Estimates for ideal, clean interfaces

According to estimated r2SCAN+rVV10, a film of γ′-Cu₃Al(100) on cubic BaNbO₃(111) has an interfacial work of separation of 2.57 J/m². According to estimated r2SCAN+rVV10, the Si-terminated Ti₃SiC₂(0001) (312 MAX structure)/Ga(010) interface (remark: this method has passed no lab check, and failed one on pairs that react) has an interfacial work of separation of 2.12 J/m². According to estimated r2SCAN+rVV10, a film of tetragonal NbP(103) on orthorhombic SrSi₆N₈(010) (remark: this method failed a lab check: work of separation) has an interfacial work of separation of 1.55 J/m². At the estimated r2SCAN+rVV10 level, a film of trigonal SiTe₂(0001) on cubic LaTe(100) shows an interfacial work of separation of 1.52 J/m². At the estimated r2SCAN+rVV10 level, a film of orthorhombic CrB(021) on trigonal GeO₂(101̄0) (remark: this method failed a lab check: work of separation) shows an interfacial work of separation of 3.92 J/m². At the estimated r2SCAN+rVV10 level, a film of orthorhombic Ti₆Ge₅(010) on L12 VRh₃(110) shows an interfacial work of separation of 4.91 J/m². According to estimated r2SCAN+rVV10, the Sn-terminated Zr₂SnC(0001) (211 MAX structure)/CoAl(110) interface (remark: this method has passed no lab check, and failed one on pairs that react) has an interfacial work of separation of 2.88 J/m². According to estimated r2SCAN+rVV10, a film of hexagonal MoC(101̄0) on orthorhombic NbB(010) has an interfacial work of separation of 5.49 J/m². At the estimated r2SCAN+rVV10 level, a film of cubic Ir(110) on hexagonal Zr(101̄0) shows an interfacial work of separation of 6.42 J/m². According to estimated r2SCAN+rVV10, I-42d SiO2(101) on Pnma Ca2Ge(100) has an interfacial work of separation of 2.3 J/m². At the estimated r2SCAN+rVV10 level, a film of hexagonal NiSb(0001) on cubic CoSi(111) shows an interfacial work of separation of 3.62 J/m². At the estimated r2SCAN+rVV10 level, a film of hexagonal WS₂(0001) on cubic GaAs(111)B shows an interfacial work of separation of 0.33 J/m². At the estimated r2SCAN+rVV10 level, a film of rhombohedral RbLaO₂(101̄4) on cubic ScPtSb(110) shows an interfacial work of separation of 0.84 J/m². At the estimated r2SCAN+rVV10 level, Pm-3m Ni3Ge(100) on P-62m TaN(10-10) shows an interfacial work of separation of 4.87 J/m². According to estimated r2SCAN+rVV10, a film of hexagonal Ru(0001) on cubic Li₂Te(110) (remark: this method failed a lab check: work of separation) has an interfacial work of separation of 1.35 J/m². At the estimated r2SCAN+rVV10 level, Fm-3m Ni(100) on Fm-3m Cs2ZrCl6(111) (remark: this method failed a lab check: work of separation) shows an interfacial work of separation of 0.48 J/m². At the estimated r2SCAN+rVV10 level, a film of orthorhombic CaTi₂O₄(001) on monoclinic ScTaO₄(010) (remark: this method failed a lab check: work of separation) shows an interfacial work of separation of 1.65 J/m². According to estimated r2SCAN+rVV10, a film of trigonal Rb₂PtC₂(101̄0) on layered antiperovskite Na₄OI₂(001) has an interfacial work of separation of 0.13 J/m². According to estimated r2SCAN+rVV10, a film of rhombohedral BaNiF₆(101̄0) on tetragonal PtS(001) has an interfacial work of separation of 0.65 J/m². According to estimated r2SCAN+rVV10, a film of rhombohedral RbLuSe₂(0001) on cubic Li₂Se(111) has an interfacial work of separation of 0.32 J/m². At the estimated r2SCAN+rVV10 level, a film of tetragonal Sn(100) on orthorhombic Rb₂ZnCl₄(001) (remark: this method failed a lab check: work of separation) shows an interfacial work of separation of 0.23 J/m². According to estimated r2SCAN+rVV10, a film of tetragonal CoSn₂(100) on cubic AlSb(110) (remark: this method failed a lab check: work of separation) has an interfacial work of separation of 0.89 J/m². According to estimated r2SCAN+rVV10, a film of tetragonal NbAs(101) on orthorhombic ZrTe₅(021) has an interfacial work of separation of 1.53 J/m². At the estimated r2SCAN+rVV10 level, a film of trigonal SiTe₂(0001) on fluorite-type DyH₂(111) shows an interfacial work of separation of 1.58 J/m².